These calculated values have been blurred a little, so none is exact.

Method: approximate r²SCAN; property: impurity segregation energy (interface minus bulk Al0.25Ga0.75As); structure: a substitutional Zn impurity (Al or Ga site) at the Al0.25Ga0.75As/GaAs(001) interface (0.78×10¹⁴/cm²); value: -0.1 eV.
Turning to substitutional Sn on the Ge site at the GaAs/Ge(001) interface (0.78×10¹⁴/cm²), the approximate r²SCAN segregation energy relative to bulk germanium amounts to about -0.2 eV.
The short answer is that the approximate r²SCAN impurity segregation energy (interface minus bulk Al0.25Ga0.75As) for a substitutional B impurity (Al or Ga site) at the Al0.25Ga0.75As/GaAs(001) interface (0.78×10¹⁴/cm²) is about -0.03 eV.
For a system consisting of Ge on (001) Si with C substitution for either Ge or Si at the interface (1.69×10¹⁴/cm²), the approximate r²SCAN segregation energy relative to bulk germanium is about -0.4 eV.
